{"compound": "Y4VAgIr3Rh3", "space_group": "P3m1", "method": "ML-r2SCAN meta-GGA", "stiffness matrix element C13 [GPa]": 103}
{"compound": "monoclinic Sr3CaSc4Co4C8", "space_group": "#5", "method": "ML-r2SCAN meta-GGA", "optical dielectric constant (real part, 633 nm)": 3.7}
{"compound": "amorphous Zn47Ge32Si21 oxide", "method": "ML-r²SCAN+rVV10", "remark": "a learned potential made the glass", "average cation CN": 4.24}
{"compound": "orthorhombic V2PtCo3", "space_group": "#65", "method": "ML-r2SCAN meta-GGA", "resistivity–mean free path product (ρλ) [×10⁻¹⁶ Ω m²]": 14.3}
{"compound": "rhombohedral Na8Gd7ScSi8S32", "space_group": "#146", "method": "ML-r²SCAN+rVV10 and r²SCAN", "energy harvesting figure of merit in the optimum orientation [GPa]": 1.46}
{"compound": "Zr(PdF4)2", "space_group": "Aem2", "method": "ML-r²SCAN+rVV10", "phonon free energy Fph(600 K) [meV atom⁻¹]": -98}
{"compound": "monoclinic Ag4V2S7", "space_group": "#15", "method": "ML-r2SCAN meta-GGA", "Young's modulus (Y) [GPa]": 21.7}
{"compound": "rhombohedral LaNbMn4", "space_group": "#160", "method": "ML-r2SCAN meta-GGA", "ε2^inter(1 eV)": 43.4}
{"compound": "monoclinic ThAg3As3F24", "space_group": "#14", "method": "ML-r2SCAN meta-GGA", "hole density-of-states effective mass [m_e]": 11.2}
{"compound": "monoclinic Zn9Mn2P8", "space_group": "#12", "method": "ML-r²SCAN+rVV10", "largest site-resolved magnetic moment [Bohr magnetons]": 3.55}
{"compound": "La(111) on TiO2(110) (rutile structure)", "method": "ML-r²SCAN+rVV10", "remark": "this method failed a lab check", "W_adh (upper limit 2 × metal surface energy) [J m⁻²]": 1.79}
{"compound": "tetragonal PaGeSb", "space_group": "#129", "method": "ML-r2SCAN meta-GGA", "ε2^inter(2 eV)": 20.5}
{"compound": "LaPt2 contact on In2AsP(001)", "method": "ML-r²SCAN with HSE06 band edges", "remark": "this method failed a lab check", "p-type Schottky barrier height [eV]": 0.96}
{"compound": "NaCr6N4", "space_group": "Cc", "method": "ML-r2SCAN meta-GGA", "volume [Å³/atom]": 11.3}
{"compound": "Tl6Ni3HgAu3F15", "space_group": "Fddd", "method": "ML-r2SCAN meta-GGA", "cohesive energy (E_coh) [eV/atom]": 3.48}
{"compound": "Sr4Hf3ZrU4S24", "space_group": "P-31c", "method": "ML-r²SCAN+rVV10 and r²SCAN", "Fröhlich α (holes)": 2.46}
{"compound": "ZrNi2Al", "space_group": "Fm-3m", "method": "ML-r2SCAN meta-GGA", "ε2^inter(1.5 eV)": 11.9}
{"compound": "orthorhombic WOsSi", "space_group": "#62", "method": "ML-r2SCAN meta-GGA", "CIE 1976 lightness": 78.8}
{"compound": "triclinic MnGaO3", "space_group": "#2", "method": "ML-r²SCAN+U", "volume [Å³/atom]": 10.18}
{"compound": "rhombohedral Tl2SiF6", "space_group": "#166", "method": "ML-r²SCANh", "crystal density [g/cm3]": 6.36}
{"compound": "ReF6", "space_group": "Pnma", "method": "ML-r²SCAN+rVV10 shifted to the HSE06 gap", "photon energy hν at the 10 per micron onset of direct absorption [eV]": 2.98}
{"compound": "monoclinic K4Sc3Te2H3S12", "space_group": "#14", "method": "ML-r²SCAN+rVV10", "hole density-of-states effective mass [m_e]": 4.7}
{"compound": "orthorhombic ZnSi", "space_group": "#71", "method": "ML-r2SCAN meta-GGA", "wavelength of the reflectance dip [nm]": 611}
{"compound": "hexagonal Sc5RhGe3", "space_group": "#193", "method": "ML-r2SCAN meta-GGA", "lowest plasma frequency ωp [eV]": 1.72}